Estimated by a model fitted to DFT

{"compound": "orthorhombic RbO (011) with a monoclinic In6S7 (100) overlayer", "method": "estimated r2SCAN+rVV10", "ideal work of separation (W_sep) [J m⁻²]": 0.44}
{"compound": "I4/mcm Mo5Ge3(110) on P6222 NbGe2(10-10)", "method": "estimated r2SCAN+rVV10", "ideal work of separation (W_sep) [J m⁻²]": 3.51}
{"compound": "tetragonal CuInS2 (110) with a cubic Ca (110) overlayer", "method": "estimated r2SCAN+rVV10", "remark": "this method failed a lab check: work of separation", "ideal work of separation (W_sep) [J m⁻²]": 2.22}
{"compound": "tetragonal PrOCl (001) with a tetragonal MgSiAs2 (001) overlayer", "method": "estimated r2SCAN+rVV10", "ideal work of separation (W_sep) [J m⁻²]": 0.45}
{"compound": "Pnma Co2Si(001) on Fm-3m Rb2TeCl6(100)", "method": "estimated r2SCAN+rVV10", "remark": "this method failed a lab check: work of separation", "ideal work of separation (W_sep) [J m⁻²]": 0.44}
{"compound": "cubic RuAl (110) with a tetragonal Nb5Ge3 (110) overlayer", "method": "estimated r2SCAN+rVV10", "ideal work of separation (W_sep) [J m⁻²]": 4.22}
{"compound": "Cmcm CaAg(001) on Fd-3m Si(111)", "method": "estimated r2SCAN+rVV10", "remark": "this method failed a lab check: work of separation", "ideal work of separation (W_sep) [J m⁻²]": 2.4}
{"compound": "Ta2C (0001) covered by Ba (110)", "method": "estimated r2SCAN+rVV10", "remark": "this method has passed no lab check, and failed one on pairs that react", "separation work [J m⁻²]": 1.88}
{"compound": "P63/mmc Dy(10-11) on P63/mmc BN(0001)", "method": "estimated r2SCAN+rVV10", "remark": "this method failed a lab check: work of separation", "ideal work of separation (W_sep) [J m⁻²]": 0.82}
{"compound": "tetragonal La2Pd2O5 (100) with a trigonal PtSe2 (0001) overlayer", "method": "estimated r2SCAN+rVV10", "remark": "this method failed a lab check: work of separation", "ideal work of separation (W_sep) [J m⁻²]": 0.47}
{"compound": "monoclinic ZnV2O6 (10-1) with a TaN (11-20) (P-6m2) overlayer", "method": "estimated r2SCAN+rVV10", "remark": "this method failed a lab check: work of separation", "ideal work of separation (W_sep) [J m⁻²]": 2.53}
{"compound": "P63/mmc Na3As(0001) on Fm-3m SrS(100)", "method": "estimated r2SCAN+rVV10", "ideal work of separation (W_sep) [J m⁻²]": 0.5}